Values estimated by a neural network for known or invented materials:

lead titanium vanadium oxide (PbTiVO$_6$) (P4$_2$nm) by ML-HSE06 -> electronic polarisability 16 Å³ per formula unit
HoOI (Pmmn) by ML-HSE06 -> electronic polarisability 9 Å³ per formula unit
CaSiP$_2$ (C2/c) by ML-HSE06 -> electronic polarisability 15 Å³ per formula unit
silver palladium fluoride (Ag$_2$PdF$_4$) (I4/mmm) by ML-HSE06 -> electronic polarisability 10 Å³ per formula unit